Within ML-r²SCAN, VFeSi2 (P2_1) is found to have an intraband plasma frequency of 1.64 eV.

HfV2B6 (P6/mmm) was studied in ML-r²SCAN, where its intraband plasma frequency equals 4.89 eV.

Zr4RuCu (Cmmm) was studied in ML-r²SCAN, where its intraband plasma frequency equals 3.66 eV.

CuSnGeTe3 (Pm) was studied in ML-r2SCAN+rVV10, where its intraband plasma frequency equals 3.24 eV.

SrNi3As3 (P6_3/m) was studied in ML-r²SCAN, where its intraband plasma frequency equals 3.08 eV.

Within ML-r²SCAN, Ca3Sc7Ga4 (C2/m) is found to have an intraband plasma frequency of 1.35 eV.

Within ML-r²SCAN, TaZr2 (Cmcm) is found to have an intraband plasma frequency of 4.21 eV.

Within ML-r²SCAN, CaLaIn6 (P4/mmm) is found to have an intraband plasma frequency of 5.89 eV.